Surrogate-model predictions

Calculations on a CrO2(100)/Ru(0001) stack with surrogate r²SCAN+rVV10 yield an interfacial work of separation of 2 J m⁻².
With surrogate r²SCAN+rVV10, we obtain for a monoclinic MoO2(010)/ZnSnF6(01-12) stack (remark: this method failed a lab check: work of separation) an interfacial work of separation of 0.9 J m⁻².
Calculations on a RuO2(100)/TlCl(110) stack with surrogate r²SCAN+rVV10 (remark: this method failed a lab check: work of separation) yield an interfacial work of separation of 0.6 J m⁻².
With surrogate r²SCAN+rVV10, we obtain for a RbGeI3(100)/KZnF3(110) stack an interfacial work of separation of 0.3 J m⁻².